Rough figures, taken from calculations and perturbed at random

{"formula": "monoclinic HfO2", "sg": "P21/c", "case": "1NN complex of a single Y atom replacing Hf with one F atom in place of a host O atom", "xc": "approximate HSE06", "remark": "at or just beyond a band edge in HSE06", "(-1/-2) level measured from the valence band maximum [eV]": 5.9}